AgVNi in No. 129
functional: ML-DFT-r2SCAN
formation enthalpy: 0.01 eV/atom

Na<sub>2</sub>Mg<sub>6</sub>(GeO<sub>3</sub>)<sub>7</sub> in No. 190
functional: ML-DFT-HSE06
formation enthalpy: -2.13 eV/atom

CuBeBSe3 in Cm, (010) surface
functional: ML-RPBE
E<sub>ad</sub> of H using RPBE: 0.66 eV

Y<sub>0.51</sub>Si<sub>0.25</sub>B<sub>0.24</sub>O<sub>x</sub> glass
functional: ML-r²SCAN+rVV10
remark: a learned potential made the glass
formation energy: -3.37 eV/atom

(110) ScNbO<sub>4</sub> surface in No. 141, from the bulk band edges
functional: ML-DFT-HSE06
ionisation energy: 8.87 eV

film of YN (100) on CaSO<sub>4</sub> (001)
functional: ML-r²SCAN+rVV10 with HSE06 band edges
valence band offset of YN with respect to CaSO<sub>4</sub>: 4.42 eV

Ag<sub>6</sub>Zn<sub>6</sub>Bi in No. 71
functional: ML-DFT-r2SCAN
ħω_p: 5.14 eV

Au<sub>2</sub>B<sub>2</sub>RuS<sub>3</sub> in No. 5, sulfur vacancy (V<sub>S</sub>), under the most favorable growth conditions for the defect
functional: ML-r²SCAN with HSE06 band edges
remark: further charges may be stable
midgap formation energy: 1.81 eV

(010) Ti<sub>3</sub>V<sub>3</sub>Co<sub>2</sub>Sb<sub>10</sub>Ir<sub>6</sub> surface in No. 25
functional: an ML model of the study of adsorption in HSE06+D4 (starting from r²SCAN's structures)
adsorption energy E<sub>ads</sub> of CO calculated using HSE06 with the D4 dispersion correction: -2.11 eV

La<sub>0.51</sub>Si<sub>0.24</sub>Al<sub>0.15</sub>P<sub>0.1</sub>O<sub>x</sub> glass
functional: ML-r²SCAN+rVV10
remark: a learned potential made the glass
Young's modulus (Y): 78 GPa

NdMg<sub>2</sub> in No. 139
functional: ML-DFT-r2SCAN
intrinsic resistivity at 300 K: 35.0 uOhm cm

BaAuGaSe3 in P4/mcc, Au vacancy
functional: ML-r²SCAN+rVV10 with HSE06 band edges
remark: further charges may be stable
(0/−) level relative to the valence band maximum: 0.14 eV

AlTaSiO<sub>x</sub> glass (Al:Ta:Si = 77:18:5)
functional: ML-DFT-r2SCAN
remark: a learned potential made the glass
formation energy: -3.07 eV/atom

(201) Nb<sub>6</sub>NiCu surface in No. 200
functional: ML-DFT-r2SCAN
E<sub>surf</sub>: 2.43 J m⁻²

BaY<sub>4</sub>KAu<sub>9</sub> in No. 107
functional: ML-DFT-r2SCAN
intrinsic resistivity at 300 K: 27.0 uOhm cm

4H-SiC–Y<sub>0.8</sub>La<sub>0.2</sub>O<sub>1.5</sub> interface
functional: ML-r²SCAN with hybrid band edges
remark: a learned potential made the glass; this method failed a lab check
electron tunneling barrier: -0.10 eV

silicon-boron-carbon-nitrogen glass (57 at.% Si, 25 at.% B, 15 at.% C and 3 at.% N, ρ = 2.080 g/cm³)
functional: ML-DFT-r2SCAN
remark: a learned potential made the glass
total dielectric constant (electronic + ionic): 17.3

Cu<sub>13</sub>V<sub>3</sub>Nb<sub>9</sub>O<sub>36</sub> in No. 1, neutral oxygen vacancy (Vac<sub>O</sub>), O-rich regime
functional: ML-DFT-r2SCAN
formation energy: 3.92 eV

junction between β-Al<sub>0.75</sub>In<sub>0.5</sub>Ga<sub>0.75</sub>O<sub>3</sub> and β-Al<sub>0.75</sub>In<sub>0.25</sub>GaO<sub>3</sub>, (010) orientation, at the in-plane lattice constant of β-Al<sub>0.75</sub>In<sub>0.25</sub>GaO<sub>3</sub>
functional: an ML model of a dielectric-dependent hybrid + spin-orbit coupling
remark: this method failed a lab check
conduction band offset of β-Al<sub>0.75</sub>In<sub>0.25</sub>GaO<sub>3</sub> with respect to β-Al<sub>0.75</sub>In<sub>0.5</sub>Ga<sub>0.75</sub>O<sub>3</sub>: 0.57 eV

Sr<sub>3</sub>CaBi<sub>2</sub>O<sub>9</sub> in No. 164
functional: ML-DFT-r2SCAN
average electron effective mass: 0.31 m_0

ordered InTe<sub>0.75</sub>Se<sub>0.25</sub> in No. 65
functional: ML-DFT-r2SCAN
formation enthalpy: -0.41 eV/atom

(101) ordered Mg<sub>0.8</sub>Zn<sub>0.2</sub>O surface in No. 12
functional: an ML model of the study of adsorption in HSE06+D4 (starting from r²SCAN's structures)
HSE06+D4 adsorption energy of hydrogen: 1.45 eV

amorphous SiO<sub>2</sub>/HfO<sub>2</sub> interface modified by an oxide layer of 75 at.% Po and 25 at.% P on a cation basis
functional: ML-DFT-r2SCAN
remark: a learned potential made the glass; this method failed a lab check; the HfO2 is largely crystalline
Vth change: -0.980 V

(001) Ta<sub>2</sub>Sb surface in No. 12
functional: ML-DFT-r2SCAN
E<sub>surf</sub>: 0.77 J m⁻²

Cs<sub>2</sub>KInI<sub>6</sub> in No. 225
functional: ML-r²SCAN+rVV10
average electron effective mass: 0.38 m_0

Si0.375Ge0.625/Ge0.96875Sn0.03125 on Si(001)
functional: ML-HSE06 + spin-orbit coupling
remark: this method failed a lab check
valence band offset of Si<sub>0.375</sub>Ge<sub>0.625</sub> with respect to Ge<sub>0.96875</sub>Sn<sub>0.03125</sub>: -0.48 eV

junction between β-AlGaO<sub>3</sub> and β-Al<sub>0.75</sub>In<sub>0.5</sub>Ga<sub>0.75</sub>O<sub>3</sub>, (010) orientation, at the in-plane lattice constant of β-AlIn<sub>0.25</sub>Ga<sub>0.75</sub>O<sub>3</sub>
functional: an ML model of a dielectric-dependent hybrid + spin-orbit coupling
remark: this method failed a lab check
conduction band offset of β-Al<sub>0.75</sub>In<sub>0.5</sub>Ga<sub>0.75</sub>O<sub>3</sub> with respect to β-AlGaO<sub>3</sub>: -1.19 eV

TiN(001) on CaZrO3(001) (orthorhombic perovskite structure)
functional: ML-r²SCAN+rVV10
remark: this method failed a lab check
separation work: 1.39 J m⁻²

junction between SiGe (Ge content 18.75%) and SiGe (Ge content 75%), (001) orientation, at the in-plane lattice constant of Si<sub>0.5</sub>Ge<sub>0.5</sub>
functional: ML-HSE06 + spin-orbit coupling
remark: this method failed a lab check
conduction band offset of Si<sub>0.25</sub>Ge<sub>0.75</sub> with respect to Si<sub>0.8125</sub>Ge<sub>0.1875</sub>: 0.44 eV

LaZnAsO in No. 129, La–Zn antisite pair, charge: 0
functional: ML-DFT-r2SCAN
defect formation energy E<sub>form</sub> of a closely spaced antisite pair: 5.86 eV

AgCl in No. 14
functional: ML-DFT-r2SCAN
high-frequency dielectric constant: 4.45

Si-Mg-Ti-O-N glass (cation ratio Si:Mg:Ti = 64:30:6, N/(N+O) = 0.25)
functional: ML-DFT-r2SCAN
remark: a learned potential made the glass
formation energy: -2.42 eV/atom